| Crystal | Symmetry | System | Theory | Remark | Result |
|---|---|---|---|---|---|
| Tl₃CeY₂S₆ | Amm2 | - | ML-DFT (r2SCAN) | - | electron effective mass m* 1.84 m_0 |
| Cd₈Te₇Se | F-43m | Li_Cd defect | ML-hybrid DFT (HSE06) | further charges may be stable | (0/-1) acceptor level above the valence band 0.05 eV |
| amorphous Y75Al25 oxide | - | - | ML-DFT (r2SCAN) | a learned potential made the glass | static relative permittivity ε_r 16.3 |
| interface between Mo₃Si and 6H-SiC (000-1) | - | - | ML-r²SCAN with HSE06 band edges | this method failed a lab check | Schottky barrier height for electrons 1.22 eV |
| crystalline Y/amorphous HfSiO₄ | - | - | ML-DFT (r2SCAN) | a learned potential made the glass | work of separation W_sep without relaxation 3.64 J/m2 |
| monoclinic Ta₂O₅ (110)/zinc-blende BeTe (110) | - | - | ML-r²SCAN+rVV10 | this method failed a lab check | work per unit area to separate the interface into two free surfaces 0.82 J/m2 |
| hexagonal Ti (0001)/cubic BaS (100) | - | - | ML-r²SCAN+rVV10 with HSE06 band edges | this method failed a lab check | Schottky barrier height for electrons 0.02 eV |
| K₂RbAsCl₆ | Fm-3m | - | ML-hybrid DFT (HSE06) | - | predicted VBM–CBM gap 4.23 eV |
| Sr₃Co₂TaO₉ | C2 | - | ML-r²SCAN+U | - | high-frequency dielectric constant 8.8 |
| La₄Zn₂N | C2/m | V_N⁰ defect, N-rich | ML-DFT (r2SCAN) | - | E_form 3.51 eV |
| NaTl-type LiGa (110)/orthorhombic Zn₂SnO₄ (010) [spinel (110)] | - | - | ML-r²SCAN+rVV10 with HSE06 band edges | this method failed a lab check | Schottky barrier height for electrons 0.04 eV |
| Tb₃ReB₇ | Cmcm | (010) surface | ML-RPBE | - | E_ads of OH (RPBE) -2.02 eV |
| GaHfTe₃Cl | P-3m1 | (0001) surface | an ML model of the study of adsorption in HSE06 (starting from r²SCAN's structures) | - | ΔE_ads(CO) at the HSE06 level -0.15 eV |
| cubic FeSi (110)/cubic SnTe (110) | - | - | ML-r²SCAN+rVV10 | this method failed a lab check | work per unit area to separate the interface into two free surfaces 1.65 J/m2 |
| TiCuS2 | Pnma | Br on S's site | ML-r²SCAN+rVV10 with HSE06 band edges | further charges may be stable | (+1/0) donor level above the valence band 1.03 eV |
| Sc₃Ta₅V₁₀O₄₂ | Cmc2₁ | - | ML-r²SCAN+U and HSE06 | - | static dielectric constant 18.3 |
| amorphous Fe54B34Ni9Co3 | - | - | ML-DFT (r2SCAN) | a learned potential made the glass | formation energy per atom (E_form) -0.04 eV per atom |
| amorphous Si20Se80 | - | - | ML-r²SCAN+rVV10 | a learned potential made the glass | modulus of elasticity 11.3 GPa |
| Si₀.₂₈₁₂₅Ge₀.₇₁₈₇₅–Si₀.₃₄₃₇₅Ge₀.₆₂₅Sn₀.₀₃₁₂₅ heterointerface, pseudomorphic on Si₀.₂₅Ge₀.₇₅(001) | - | - | ML-HSE06 + spin-orbit coupling | this method failed a lab check | conduction band offset ΔE_c (positive if lower in the first layer) -0.02 eV |
| NaAlGe | F-43m | Na on Al's site | ML-DD-RSH-CAM | further charges may be stable | (0/-1) acceptor level above the valence band 0.00 eV |
| BaSr₂MgSi₂O₈ | P-3m1 | V_Sr⁰ defect, Sr-rich | ML-DFT (r2SCAN) | - | E_form 9.76 eV |
| BeV₃O₆ | Cmc2₁ | - | ML-DFT (r2SCAN) | - | rigidity modulus 96 GPa |
| amorphous Al50Co50 oxynitride with 12% N | - | - | ML-DFT (r2SCAN) | a learned potential made the glass | static relative permittivity ε_r 11.0 |
| Sr₂Sn | Pnma | Li_Sr defect | ML-hybrid DFT (HSE06) | further charges may be stable | (0/-1) acceptor level above the valence band 0.00 eV |
| P₂₈As₂₇Ge₂₆Se₁₉ glass | - | - | ML-r²SCAN+D3 | a learned potential made the glass | formation energy per atom (ΔE_f) -0.02 eV per atom |
| amorphous Si66Sr18Y16 oxide | - | - | ML-DFT (r2SCAN) | a learned potential made the glass | formation energy per atom (ΔE_f) -3.15 eV per atom |
| Cs₂AsTe₂ | C2/m | - | ML-r²SCAN+D4 | - | predicted VBM–CBM gap 1.00 eV |
| Mg₃Zr₄N₇ | R3m | (10-17) surface | an ML model of the study of adsorption in HSE06+D4 (starting from r²SCAN+rVV10's structures) | - | CO adsorption energy (HSE06+D4) -1.39 eV |
| GdNiAl₅O₁₀ | P2₁/c | - | ML-r²SCAN+U | - | predicted VBM–CBM gap 3.83 eV |
| cubic HfV₂O₇ | Pa-3 | Nb_Hf defect | ML-r²SCAN with HSE06 band edges | further charges may be stable | (+1/0) donor level above the valence band 3.35 eV |
| InAs₀.₉₃₇₅Sb₀.₀₆₂₅–AlP₀.₅₆₂₅Sb₀.₄₃₇₅ heterointerface, pseudomorphic on Zn₀.₀₃Cd₀.₉₇S(110) | - | - | ML-HSE06 + spin-orbit coupling | this method failed a lab check | valence band offset ΔE_v (positive if lower in the second layer) 0.42 eV |
| amorphous Ag30Se70 | - | - | ML-r²SCAN+rVV10 | a learned potential made the glass | mass per unit volume 5.99 g/cm³ |